Estimates, from a fitted model

For each compound: ML-estimated Debye temperature [K]; ML-estimated melting point [kelvins]; ML-estimated modulus of rigidity [gigapascals]
tetragonal TiSiPd₂ (No. 139) = 260, 1758, 41.0
Nd₃CrSe₆ = 250, 1723, 34.9
Y₃Co₂Si₃ = 410, 1845, 68
ZnBO = 460, 1170, 46.6
Zr₀.₉₈La₀.₀₂Pd₂Al = 190, 1673, 24.4
I2Mo3C0.94N0.06 = 200, 1301, 25.5
Co0.81Ga0.19 = 410, 1421, 71
Li2Y5Sb7 (P212121) = 250, 1622, 32.6